Predictions of a model fitted to DFT for real and hypothetical materials:

Q: What does ML-r2SCAN meta-GGA give for As1 N2 Sc3 [P63/mmc]?
A: The interband ε2 (0.75 eV) is 6.